Values estimated by a neural network for real and hypothetical materials:

Formula & Space group & Functional & Remark & Minimum phonon thermal conductivity [W/m-K] \\
\hline
LaFeAgAl2 & P4/mmm & ML-DFT-r2SCAN & probably metallic, and in good metals electrons carry most of the heat & 0.754 \\